Machine-learning estimates for possibly hypothetical materials (not first-principles results).

When ZnO(000-1) with a ScB2 overlayer is calculated with ML-r2SCAN with HSE06 band edges (remark: this method failed a lab check), the n-type Schottky barrier height is -0.11 eV.
We ran ML-r2SCAN with HSE06 band edges on W on GaN(000-1) (remark: this method failed a lab check) and found that its n-type Schottky barrier height is 1.06 eV.
When GaN(000-1) with a RuZn3 overlayer is calculated with ML-r2SCAN with HSE06 band edges (remark: this method failed a lab check), the n-type Schottky barrier height is 1.70 eV.
When VSb2 on SiGe(110) is calculated with ML-r2SCAN with HSE06 band edges (remark: this method failed a lab check), the n-type Schottky barrier height is 0.71 eV.
We ran ML-r2SCAN with HSE06 band edges on YPt2 on GaAs(001) (remark: this method failed a lab check) and found that its n-type Schottky barrier height is 0.38 eV.
We ran ML-r2SCAN with HSE06 band edges on Ti2Pd3 on CdS(10-10) (remark: this method failed a lab check) and found that its n-type Schottky barrier height is 0.13 eV.
We ran ML-r2SCAN with HSE06 band edges on BP(001) with a Pt3Ga overlayer (remark: this method failed a lab check) and found that its n-type Schottky barrier height is 1.33 eV.
When Si(110) with a TaRh3 overlayer, with B segregation is calculated with ML-r2SCAN with HSE06 band edges (remark: this method failed a lab check), the n-type Schottky barrier height is 0.70 eV.
When β-Ga2O3(001) with a RuGa overlayer is calculated with ML-r2SCAN with HSE06 band edges (remark: this method failed a lab check), the n-type Schottky barrier height is 0.85 eV.
When SiGe(110) with a Mg3La overlayer is calculated with ML-r2SCAN with HSE06 band edges (remark: this method failed a lab check), the n-type Schottky barrier height is 0.62 eV.
We ran ML-r2SCAN with HSE06 band edges on InAlAs2(001) with a Mo3Ga overlayer (remark: this method failed a lab check) and found that its n-type Schottky barrier height is 0.57 eV.
When Ca5Si3 on BeTe(001) is calculated with ML-r2SCAN with HSE06 band edges (remark: this method failed a lab check), the n-type Schottky barrier height is 1.33 eV.
We ran ML-r2SCAN with HSE06 band edges on La2Ni3 on 6H-SiC(0001) (remark: this method failed a lab check) and found that its n-type Schottky barrier height is 0.96 eV.
When GaN(10-10) with an ErBi overlayer is calculated with ML-r2SCAN with HSE06 band edges (remark: this method failed a lab check; 4f levels left out), the n-type Schottky barrier height is 0.69 eV.
When O-terminated diamond(001) with a TiAl2 overlayer is calculated with ML-r2SCAN with HSE06 band edges (remark: this method failed a lab check), the n-type Schottky barrier height is 3.00 eV.
When Sc3RuC4 on Si(111) is calculated with ML-r2SCAN with HSE06 band edges (remark: this method failed a lab check), the n-type Schottky barrier height is 0.35 eV.
When Co2Si on Si(001), with segregated Pt is calculated with ML-r2SCAN with HSE06 band edges (remark: this method failed a lab check), the n-type Schottky barrier height is 0.71 eV.
When AlGaAs2(001) with a ScGa overlayer is calculated with ML-r2SCAN with HSE06 band edges (remark: this method failed a lab check), the n-type Schottky barrier height is 0.65 eV.
When ZnSe(001) with a Nb4N5 overlayer is calculated with ML-r2SCAN with HSE06 band edges (remark: this method failed a lab check), the n-type Schottky barrier height is 1.14 eV.
When Ni4B3 on AlAs(110) is calculated with ML-r2SCAN with HSE06 band edges (remark: this method failed a lab check), the n-type Schottky barrier height is 0.77 eV.
When diamond(001) with a FeAs overlayer is calculated with ML-r2SCAN with HSE06 band edges (remark: this method failed a lab check), the n-type Schottky barrier height is 4.16 eV.
We ran ML-r2SCAN with HSE06 band edges on BeTe(001) with a MoNi3 overlayer (remark: this method failed a lab check) and found that its n-type Schottky barrier height is 2.19 eV.
When 3C-SiC(001) with an YGa2 overlayer is calculated with ML-r2SCAN with HSE06 band edges (remark: this method failed a lab check), the n-type Schottky barrier height is 0.49 eV.
We ran ML-r2SCAN with HSE06 band edges on InGaAs2(110) with a LaRu2 overlayer (remark: this method failed a lab check) and found that its n-type Schottky barrier height is -0.14 eV.
When 3C-SiC(110) with a Ca overlayer is calculated with ML-r2SCAN with HSE06 band edges (remark: this method failed a lab check), the n-type Schottky barrier height is 0.77 eV.
When CuAl2 on diamond(001) is calculated with ML-r2SCAN with HSE06 band edges (remark: this method failed a lab check), the n-type Schottky barrier height is 4.64 eV.
When β-Ga2O3(100) with an Y5Ge3 overlayer is calculated with ML-r2SCAN with HSE06 band edges (remark: this method failed a lab check), the n-type Schottky barrier height is 0.06 eV.
We ran ML-r2SCAN with HSE06 band edges on diamond(111) with a ScCu overlayer (remark: this method failed a lab check) and found that its n-type Schottky barrier height is 4.10 eV.
We ran ML-r2SCAN with HSE06 band edges on ScB2 on β-Ga2O3(100) (remark: this method failed a lab check) and found that its n-type Schottky barrier height is 0.13 eV.
We ran ML-r2SCAN with HSE06 band edges on ZnTe(110) with an YSn3 overlayer (remark: this method failed a lab check) and found that its n-type Schottky barrier height is 0.97 eV.
We ran ML-r2SCAN with HSE06 band edges on BP(001) with a W2B overlayer (remark: this method failed a lab check) and found that its n-type Schottky barrier height is 1.16 eV.
We ran ML-r2SCAN with HSE06 band edges on Si(111) with an YCu2 overlayer, with Y segregation (remark: this method failed a lab check) and found that its n-type Schottky barrier height is 0.29 eV.